formula & functional & remark & ΔE$_{c}$ (barrier for electrons) [eV] \\
\hline
a-Si$_{0.6}$Tb$_{0.4}$O$_{1.8}$ on top of AlGaAs$_{2}$ & ML-r2SCAN with hybrid band edges & a learned potential made the glass; this method failed a lab check; 4f levels left out & 2.05 \\
a-La$_{0.9}$Si$_{0.1}$S$_{1.55}$ on top of Si & ML-r2SCAN with hybrid band edges & a learned potential made the glass; this method failed a lab check & 1.45 \\
a-Si$_{0.8}$Sn$_{0.2}$O$_{1.2}$ on top of GaN & ML-r2SCAN with hybrid band edges & a learned potential made the glass; this method failed a lab check & 2.62 \\
amorphous Si0.6Ti0.4O2 on monolayer MoSe2 & ML-r2SCAN with hybrid band edges & a learned potential made the glass; this method failed a lab check & 0.86 \\
a-Ca$_{0.6}$Zr$_{0.4}$O$_{1.4}$ on top of Si & ML-r2SCAN with hybrid band edges & a learned potential made the glass; this method failed a lab check & 1.50 \\
amorphous Si0.6Hf0.4O1.71N0.19 on 4H-SiC & ML-r2SCAN with hybrid band edges & a learned potential made the glass; this method failed a lab check & 1.83 \\
a-La$_{0.8}$Nb$_{0.2}$O$_{1.7}$ on top of 4H-SiC & ML-r2SCAN with hybrid band edges & a learned potential made the glass; this method failed a lab check & 0.13 \\
a-Sr$_{0.6}$Ti$_{0.4}$O$_{1.4}$ on top of 1L-WSe$_{2}$ & ML-r2SCAN with hybrid band edges & a learned potential made the glass; this method failed a lab check & 2.79 \\
amorphous Sc0.6Sr0.4O0.79N0.34 on GaN & ML-r2SCAN with hybrid band edges & a learned potential made the glass; this method failed a lab check & 1.10 \\
a-Sr$_{0.7}$Si$_{0.3}$O$_{1.3}$ on top of Si & ML-r2SCAN with hybrid band edges & a learned potential made the glass; this method failed a lab check & 1.63 \\
a-Ca$_{0.6}$Hf$_{0.4}$O$_{1.4}$ on top of 4H-SiC & ML-r2SCAN with hybrid band edges & a learned potential made the glass; this method failed a lab check & 0.06 \\
a-Zr$_{0.8}$In$_{0.2}$O$_{1.63}$N$_{0.18}$ on top of Si & ML-r2SCAN with hybrid band edges & a learned potential made the glass; this method failed a lab check & 0.73 \\